formula  functional  valence offset (film less substrate) [eV]
hexagonal InN(11-20)/cubic C(100)  ML-r²SCAN+rVV10 with HSE06 band edges  -0.4
orthorhombic BaSiO3(001)/rhombohedral AlF3(01-12)  ML-r²SCAN+rVV10 with HSE06 band edges  4.0
γ-AgI(100)/TiO2(100) (P4_2/mnm), fit 2  ML-r²SCAN+rVV10 with HSE06 band edges  2.5
perovskite KMgH3(110)/cubic AlP(111)A  ML-r²SCAN+rVV10 with HSE06 band edges  -1.4
cubic KBr(100)/cubic CdS(110), fit 2  ML-r²SCAN+rVV10 with HSE06 band edges  -1.1
cubic SrO(100)/trigonal HfS2(0001)  ML-r²SCAN+rVV10 with HSE06 band edges  0.7
P-4m2 InGaSb2(100) [zincblende (110)] on Cmcm CaPtO3(110)  ML-r²SCAN+rVV10 with HSE06 band edges  0.8
cubic Xe(110)/hexagonal LiO(0001), fit 2  ML-r²SCAN+rVV10 with HSE06 band edges  -3.6